Machine-learning estimates, not calculations

When LaSeF(10-10) with a CaHI(001) overlayer is calculated with ML-predicted r²SCAN+rVV10, the work of separation is 0.44 J/m². We ran ML-predicted r²SCAN+rVV10 on NaBr(110) with a cubic CdSe(110) overlayer and found that its work of separation is 0.62 J/m². We ran ML-predicted r²SCAN+rVV10 on V2C(110) with a Na(110) overlayer and found that its work of separation is 1.18 J/m². We ran ML-predicted r²SCAN+rVV10 on WC(11-20) with a TiAl3(112) overlayer and found that its work of separation is 4.38 J/m². When RuB2(100) with a NbPd3(001) overlayer is calculated with ML-predicted r²SCAN+rVV10, the work of separation is 4.52 J/m². We ran ML-predicted r²SCAN+rVV10 on bcc W(110) with a Nb3Ge(100) overlayer and found that its work of separation is 4.63 J/m². We ran ML-predicted r²SCAN+rVV10 on Pm-3m ZrIr3(100) on Fm-3m Co2MnGe(110) and found that its work of separation is 4.99 J/m². We ran ML-predicted r²SCAN+rVV10 on NaBr(100) with a SrGa4(112) overlayer (remark: this method failed a lab check: work of separation) and found that its work of separation is 0.32 J/m². When Cu2ZnSiTe4(110) with a CoPt(101) overlayer is calculated with ML-predicted r²SCAN+rVV10 (remark: this method failed a lab check: work of separation), the work of separation is 1.52 J/m². We ran ML-predicted r²SCAN+rVV10 on AgInS2(101) with a RuTe2(110) overlayer and found that its work of separation is 0.85 J/m². We ran ML-predicted r²SCAN+rVV10 on Na2O(110) with a CuGaSe2(110) overlayer and found that its work of separation is 1.34 J/m². We ran ML-predicted r²SCAN+rVV10 on Os(0001) with a Nb2Se(001) overlayer and found that its work of separation is 2.45 J/m². When P42/mnm RuO2(110) on Pm-3m TmIn3(100) is calculated with ML-predicted r²SCAN+rVV10, the work of separation is 3.5 J/m². When Cmcm LaRh(010) on Fd-3m YPt2(110) is calculated with ML-predicted r²SCAN+rVV10, the work of separation is 2.67 J/m². We ran ML-predicted r²SCAN+rVV10 on CsCuO(110) with a TiSi2(010) [Cmcm] overlayer (remark: this method failed a lab check: work of separation) and found that its work of separation is 0.52 J/m². When TiC(100) with a Fe3Al(100) overlayer is calculated with ML-predicted r²SCAN+rVV10, the work of separation is 3.5 J/m². We ran ML-predicted r²SCAN+rVV10 on LaTe(100) with a NbGa3(112) overlayer and found that its work of separation is 1.55 J/m². When TiO(20-1) with a ZrAl3(001) overlayer is calculated with ML-predicted r²SCAN+rVV10, the work of separation is 2.17 J/m². When TaRu(111) with a HfIr3(100) overlayer is calculated with ML-predicted r²SCAN+rVV10, the work of separation is 5.89 J/m². We ran ML-predicted r²SCAN+rVV10 on a Pt(111) coating on molybdenum disilicide-type WSi2(110) (remark: this method has passed no lab check, and failed one on pairs that react) and found that its work of separation is 4.33 J/m². When an In(101) coating on rock salt-type VN(110) is calculated with ML-predicted r²SCAN+rVV10 (remark: this method has passed no lab check, and failed one on pairs that react), the work of separation is 1.87 J/m². We ran ML-predicted r²SCAN+rVV10 on BaHI(001) with an InPS4(100) overlayer and found that its work of separation is 0.2 J/m². We ran ML-predicted r²SCAN+rVV10 on trigonal La2O3(0001) with a Nb4O5(101) overlayer (remark: this method failed a lab check: work of separation) and found that its work of separation is 1.79 J/m². When HfB2(11-20) with a Pd(111) overlayer is calculated with ML-predicted r²SCAN+rVV10, the work of separation is 4.82 J/m².